compound & space group & case & functional & result \\
\hline
ZnPO$_4$·H$_2$O & C2/c & (011) face, from the bulk band edges & ML-r2SCAN & ionization energy 8.03 eV \\
Zn$_2$MnGeO$_6$ & R3 & at 300 K & ML-r2SCAN+U & isotopically pure lattice thermal conductivity 7.3 W/(m K) \\